Estimates, from a fitted model

Columns: ML-estimated atomic volume [Å³]; ML-estimated volume modulus [GPa]; ML-estimated Debye temperature [kelvin]
V2GaSb2 [Cmce] = 19.04, 80, 287
In2Te3O12 [Pbcn, No. 60] = 12.32, 120, 404
Co2Sr3Br2O5 = 16.34, 72, 291
K5GeP3 = 29.9, 21, 232
MnF (manganese monofluoride) = 13.41, 72, 371
Sn3Ba3S9NO4 = 24.4, 34, 227
BiCu1.7Mn5.3O12 = 10.59, 160, 452
LiGa2Sc = 16.83, 70, 383
Ag4Tl2O3 = 18.25, 41, 138
LiCr2F6 = 11.11, 68, 450
Tl3Rh = 23.3, 58, 138
CuIn2Mg = 19.81, 62, 252
Cs4TeP2O10 = 19.05, 33, 225